## Mg4ZrN4 (magnesium zirconium nitride) (P-1), point defect O(N)
ML-hybrid DFT (HSE06) results
remark: further charges may be stable
charge-state transition level (+/0) referenced to the VBM: 2.36 eV

## Cs8Gd7SbSe32 (Pbcn), point defect V(Gd)
ML-DD-RSH-CAM results
remark: further charges may be stable
charge-state transition level (+/0) referenced to the VBM: 0.56 eV

## Ba3HfF10 (barium hafnium fluoride) (Cmcm), point defect Nb(Hf)
ML-hybrid DFT (HSE06) results
remark: further charges may be stable
charge-state transition level (+/0) referenced to the VBM: 4.82 eV

## ordered In0.75Al0.25As (P-43m), point defect V(In)
ML-hybrid DFT (HSE06) results
remark: further charges may be stable
charge-state transition level (+/0) referenced to the VBM: 0.73 eV